compound; space group; system; method; isotropic surface stress f (tensile positive) [N/m]
Mo3S4; C2/m, #12; (100) surface; ML-r²SCAN+rVV10; -0.30
CePO3; P-1, #2; (100) surface; ML-r²SCAN+U; 0.97
Cs3TlSe3; C2/m, #12; (10-1) surface; ML-r²SCAN+rVV10; 0.14
CeIn3; Pm-3m, #221; (100) surface; ML-r2SCAN; 0.63
LaTe3; Fm-3m, #225; (111) surface; ML-r2SCAN; 0.42
Rb2PdBr6; Fm-3m; (111) surface; ML-r²SCAN+rVV10; 0.07
BiScSe2; R-3m; (10-11) surface; ML-r2SCAN; 0.26
LaMg2Mn2BiO12; R-3, #148; (0001) surface; ML-r2SCAN; -0.30
LaGdFe2O6; Pm; (010) surface; ML-r2SCAN; 0.94
Mn4B2Te6O25; P-3; (0001) surface; ML-r²SCAN+U; -0.59
Cu5FeRh6O13; P3m1, #156; (11-20) surface; ML-r²SCAN+U; 0.99
VAsTe; Immm, #71; (011) surface; ML-r2SCAN; 1.03